I2PAs [I-42d], (102) surface
functional: ML-r²SCAN+rVV10
surface energy: 0.17 J/m²

Y6GaSn3Se2S5 [Amm2]
functional: ML-r²SCAN+rVV10
predicted band gap: 0.00 eV

ordered W0.75Mo0.25Se2 [Pmn21]
functional: ML-r²SCAN and r²SCAN+rVV10
static permittivity: 12.4

Ba4Zn16InRh3 [Pmma]
functional: ML-r²SCAN
shear modulus: 23.1 GPa

GaAs3N6 [Pna21]
functional: ML-r²SCAN+rVV10
energy of formation: 0.13 eV per atom

BaLa2O2F4 [I4/mmm]
functional: ML-HSE06
predicted band gap: 6.06 eV

HfEr3C4 [R-3m], (01-18) surface
functional: ML-RPBE
adsorption energy of N by RPBE: -1.60 eV

LaDyO2Cl2 [P4/nmm]
functional: ML-r²SCAN+rVV10
hole mass: 2.02 m_e

AuSi15C16 [Cm]
functional: ML-r²SCAN
bulk modulus: 223 GPa

ScInTe3 [Cmc21], interstitial Te
functional: ML-r²SCAN+rVV10 with HSE06 band edges
remark: further charges may be stable
transition level above valence band (+1/0): 0.10 eV

Cd4NiSbO8 [Cmmm]
functional: ML-r²SCAN+U
hole mass: 2.47 m_e

InSbSe3 [Pnma], temperature: 300 K
functional: ML-r²SCAN
isotopically pure lattice thermal conductivity: 0.98 W/(m K)